These calculated values have been blurred a little, so none is exact

Within approximate HSE06, the (Ge_Al–Ga_Al) defect complex in w-aluminum nitride is found to have an ε(+1/-1) − Ev of 4.69 eV.

Within approximate HSE06, the (Li_Ga–Ge_Ga) defect complex in hexagonal gallium nitride is found to have an ε(+1/0) − Ev of 0.31 eV.

Within approximate HSE06, the (V_O–Sr_Hf) defect complex in monoclinic hafnium oxide is found to have an ε(-1/-2) − Ev of 5.26 eV.

Within approximate HSE06, the (Y_Al–Si_Al) defect complex in sapphire (alumina) is found to have an ε(+1/-1) − Ev of 7.13 eV.